Formula; Space group; Theory; Shear modulus [GPa]
rhombohedral Zr₄C₃P; R3̄m; ML-r2SCAN; 146
trigonal CuFeGaRhO₅; P3m1; ML-r2SCAN+U+rVV10; 55
monoclinic HoGaBr₆; P2₁/c; ML-r2SCAN+rVV10; 6.5
monoclinic LiMn₃(HAsO₄)₂(AsO₄); C2/c; ML-r2SCAN+U; 36.3
hexagonal Ca₂AgSc₃; P6₃/mmc; ML-r2SCAN; 20.7
Y2BeAl; R3m; ML-r2SCAN+rVV10; 38.4
monoclinic Np₅S₈; C2/m; ML-r2SCAN; 26.9
monoclinic Cs₂Ag₂TiGeS₆; C2; ML-r2SCAN+rVV10; 9.4
monoclinic Ba₄PdPTi₂; P2/m; ML-r2SCAN+rVV10; 7.7
orthorhombic Cu₅AgZn₆; Cmmm; ML-PBEsol; 39.9
orthorhombic Zr₃NiMn₇; Pnma; ML-r2SCAN; 71
tetragonal Li₂Be₄SiP₂; I4/mmm; ML-r2SCAN; 48.9